Estimates for ideal, clean interfaces

- La(001) on top of MoSi-ended Mo3Si(001) (A15 structure): ML-predicted r2SCAN+rVV10 (remark: this method has passed no lab check, and failed one on pairs that react) work of separation 2.9 J/m²
- YPO4(100)/Al5C3N(0001): ML-predicted r2SCAN+rVV10 work of separation 1 J/m²
- Au(100)/NiGe(001): ML-predicted r2SCAN+rVV10 work of separation 2.4 J/m²
- PtSi(100)/CuS2(100): ML-predicted r2SCAN+rVV10 work of separation 1.2 J/m²